Surrogate-model predictions

Within surrogate HSE, substitutional Li on the Mo site adjacent to a vanadium interstitial defect in 2H-molybdenum disulphide is found to have a binding energy ((Li_Mo-vanadium_i)× from Li_Mo′′ + vanadium_i••, > 0 is attractive) of 2.73 eV.

Within ML-estimated HSE06, the nearest-neighbour pair of Fe on the Ga sublattice and one Cu atom in an interstitial position in beta-Ga2O3 [C2/m] is found to have a binding energy (positive if they attract) (Fe_Ga(-1) + Cu_i(+1) → Fe_Ga–Cu_i(0)) of 0.83 eV.

Within ML-HSE06, interstitial H paired with the S_O substitutional defect at nearest-neighbour distance in monoclinic ZrO2 [P21/c] is found to have a binding energy (positive if they attract) (S_O(+6) + H_i(+1) → S_O–H_i(+7)) of -0.68 eV.

The Sn_Ge-O_i pair in zinc-blende SiGe [F-43m] (an ordered alloy) was studied in ML-predicted HSE06, where its binding energy, neutral complex from neutral partners equals 0.02 eV.

Te on O's site next to a vacancy of Hf in polar orthorhombic HfO2 was studied in ML-predicted HSE06, where its binding energy (positive if they attract) (Te_O(+4) + v_Hf(0) → Te_O–v_Hf(+4)) equals 7.51 eV.

Within ML-predicted HSE06, a single Ga atom replacing C next to Au on the Si sublattice in 4H-SiC is found to have a binding energy for E_F pinned at the conduction band's bottom of -0.43 eV.

The Cr interstitial next to one P atom in place of a host N atom in wurtzite GaN [P63mc] was studied in ML-HSE06, where its binding energy for all-neutral constituents equals 0.38 eV.

Within ML-HSE06, Ga at a S site paired with a missing S atom in cubic ZnS is found to have a binding energy associated with Ga_S(0) + v_S(+2) → Ga_S–v_S(+2) of 0.53 eV.

A germanium atom occupying a magnesium site next to a vacancy on the oxygen site in rock-salt MgO was studied in surrogate HSE06, where its binding energy evaluated at the valence band's top equals -1.61 eV.

The Cu_Sr-Fe_Sr pair in tetragonal SrTiO3 was studied in estimated HSE06, where its binding energy evaluated at mid-gap equals 0.06 eV.

A nearest-neighbor pair of Ca substituting for La and As replacing an O atom in hexagonal La2O3 was studied in surrogate HSE06, where its association energy for As_O(+1) + Ca_La(-1) → As_O–Ca_La(0) equals 0.67 eV.

Within ML-estimated HSE06, Y on Hf's site next to interstitial Be in HfZrO4 [Pc] (an ordered alloy) is found to have a binding energy (positive if they attract) (Fermi level at the conduction band's bottom) of -0.02 eV.

The Se_As-V_Ga pair in zinc-blende GaAs was studied in ML-HSE06, where its binding energy (positive if they attract) (Se_As(+1) + v_Ga(-3) → Se_As–v_Ga(-2)) equals 1.41 eV.

Within ML-predicted HSE06, a nearest-neighbor pair of a fluorine atom at an interstitial site and phosphorus on the selenium site in 2H-WSe2 [P63/mmc] is found to have a binding energy for E_F pinned at the valence band's top of 0.36 eV.

Substitutional Li on the In sublattice paired with interstitial H in bixbyite In2O3 was studied in ML-estimated HSE06, where its binding energy (positive if they attract) (Li_In(+1) + H_i(+1) → Li_In–H_i(+2)) equals 0.47 eV.

The F_O substitutional defect as a nearest neighbour of C substituting for Cu in cuprite (Cu2O) was studied in ML-predicted HSE06, where its binding energy evaluated at the conduction band's bottom equals 0.55 eV.